A fitted model's guesses for real and hypothetical materials

cubic Ga₃Ge₃ILi₄O₁₂ (P4̄3n), neutral I-site vacancy (VI), I-rich limit by ML-r²SCAN => formation energy 3.3 eV